Wherever a method is named below, the value is a machine-learned estimate of what it would give, not a calculation or measurement. Some random noise has been added.

According to ML-predicted HSE06, the neutral-pair binding energy for C occupying one N site with a single Pd atom replacing Si as its nearest neighbour in β-Si3N4 equals about 2.37 eV.
If ML-predicted r2SCAN is used for an interface holding Cl at 4.4 atoms per nm² between Cu(111) and aluminium diboride-type MgB2(10-11) (remark: not checked against measurements), the resulting work of separation (relaxed, with the impurity staying on whichever surface gives the lower energy) is 0.0 J/m².
The value we adopt for the ML-predicted r2SCAN separation energy per unit area (after relaxation, impurity kept on the side that minimizes the energy) of an interface holding 0.38 ML of P between Pd(001) and CaO(001) (rock salt structure) (remark: not checked against measurements) is 0.5 J/m².
The ML-predicted HSE06 result for the pair stabilization energy (energy saved by combining two neutral defects into a neutral complex) of one vanadium atom in an interstitial position as a nearest neighbour of a single In vacancy in InGaAs2 is 3.88 eV.
The short answer is that the ML-predicted HSE06 neutral-state binding energy for C on the O sublattice immediately neighbouring Zn at a site normally held by Sn in SnO2 is 1.3 eV.
The interfacial work of separation (both surfaces relaxed, impurity retained by the one that binds it more strongly) for V(110) deposited over 14.1 atoms/nm² of S on rhombohedral oxyfluoride-type YOF(0001) (remark: not checked against measurements), according to ML-predicted r2SCAN, is 0.11 J/m².
Checked the ML-predicted HSE06 binding energy (cost of moving the two defects far apart, all species neutral) for C occupying one N site as a nearest neighbour of interstitial vanadium in AlN (P63mc) and got 5.6 eV.
The ML-predicted HSE06 total association energy (energy released when the vacancy and all dopants come together, all species neutral) for a vacancy decorated with one S and three In on adjacent substitutional sites in Ge is 5.0 eV.
The neutral-pair binding energy that ML-predicted HSE06 assigns to the Li_i defect and Co substituting for Si side by side in silicon is about 1.5 eV.
The vacancy-dopant cluster binding energy (amount by which the neutral cluster lies below all its isolated neutral parts) obtained with ML-predicted HSE06 for a vacancy decorated with two Bi and two Al on adjacent substitutional sites in silicon is 6.2 eV.
Applied to Ge containing a single C interstitial attached to a monovacancy with one Ga substituted in its first shell (remark: all defects neutral), ML-predicted HSE06 gives the incremental interstitial binding energy as 4.97 eV.
